Estimated by a model fitted to DFT

1. film of rhombohedral Ge₄As₂Te₇ (0001) on rhombohedral Sb₂Te₂Se (0001): ML-estimated r²SCAN+rVV10 W_sep 0.33 J/m^2
2. film of monoclinic TaS₃ (10-1) on orthorhombic Ag₃AsS₄ (010): ML-estimated r²SCAN+rVV10 (remark: this method failed a lab check: work of separation) W_sep 0.28 J/m^2
3. film of monoclinic Pt₆Si₅ (001) on rhombohedral B₆As (01-12): ML-estimated r²SCAN+rVV10 (remark: this method failed a lab check: work of separation) W_sep 2.84 J/m^2
4. film of orthorhombic ZrSi (010) on cubic ZrMo₂ (100): ML-estimated r²SCAN+rVV10 W_sep 4.23 J/m^2
5. Pm-3m TbHg(100) on Pnma Ir3Si4(100): ML-estimated r²SCAN+rVV10 W_sep 3.55 J/m^2
6. Fm-3m Co2MnSn(111) on Fm-3m YH2(111): ML-estimated r²SCAN+rVV10 W_sep 2.68 J/m^2
7. film of orthorhombic Ru₅Si₃ (100) on tetragonal TiAl₃ (101): ML-estimated r²SCAN+rVV10 W_sep 5.34 J/m^2
8. film of fcc Cu (110) on hexagonal Pd₂Si (10-10): ML-estimated r²SCAN+rVV10 W_sep 3.34 J/m^2
9. film of hexagonal Ru (10-10) on tetragonal Nb₃B₂ (111): ML-estimated r²SCAN+rVV10 W_sep 5.96 J/m^2
10. film of tetragonal PrOCl (001) on orthorhombic KO (010): ML-estimated r²SCAN+rVV10 W_sep 0.24 J/m^2
11. film of cubic YZn (100) on tetragonal Ba₂PbO₄ (112): ML-estimated r²SCAN+rVV10 (remark: this method failed a lab check: work of separation) W_sep 3.47 J/m^2
12. Zn (0001) on top of BiOCl (001): ML-estimated r²SCAN+rVV10 (remark: this method failed a lab check: a work of adhesion's change between two substrates) W_sep 0.27 J/m^2
13. film of hexagonal TaB₂ (10-11) on TiO₂ (100) [P4₂/mnm]: ML-estimated r²SCAN+rVV10 (remark: this method failed a lab check: work of separation) W_sep 1.02 J/m^2
14. Fm-3m ThO2(111) on P-3m1 Hf2N2S(01-11): ML-estimated r²SCAN+rVV10 W_sep 1.15 J/m^2
15. film of orthorhombic Ni₃B (001) on tetragonal BaTe₂ (112): ML-estimated r²SCAN+rVV10 (remark: this method failed a lab check: work of separation) W_sep 1.97 J/m^2
16. film of tetragonal Y₂BiO₂ (101) on orthorhombic ZrTe₅ (010): ML-estimated r²SCAN+rVV10 W_sep 0.65 J/m^2
17. film of orthorhombic V₂MoO₈ (010) on cubic ZrO₂ (110): ML-estimated r²SCAN+rVV10 W_sep 1.41 J/m^2
18. film of 1T-PdTe₂ (0001) on cubic VN (100): ML-estimated r²SCAN+rVV10 W_sep 0.95 J/m^2
19. film of orthorhombic HfSi (110) on bcc Ta (110): ML-estimated r²SCAN+rVV10 W_sep 3.91 J/m^2
20. film of hexagonal PtSb (10-10) on rhombohedral RbHoSe₂ (10-11): ML-estimated r²SCAN+rVV10 (remark: this method failed a lab check: work of separation) W_sep 0.47 J/m^2
21. film of tetragonal HfSiS (001) on hexagonal TiSe (10-10): ML-estimated r²SCAN+rVV10 W_sep 0.84 J/m^2
22. film of cubic SrMg (100) on monoclinic Pt₆Si₅ (001): ML-estimated r²SCAN+rVV10 W_sep 3 J/m^2
23. film of pyrite-type CuS₂ (100) on L21 Co₂FeAl (110): ML-estimated r²SCAN+rVV10 W_sep 2.25 J/m^2
24. Pnma YCuS2(100) on Fm-3m KBr(100): ML-estimated r²SCAN+rVV10 W_sep 0.32 J/m^2